A fitted model's guesses.

Formula, Symmetry, System, Theory, C_V per unit volume [MJ/(m³ K)]
BaPb2TeSe2, P-3m1, T/K = 300, ML-r2SCAN+rVV10, 1.2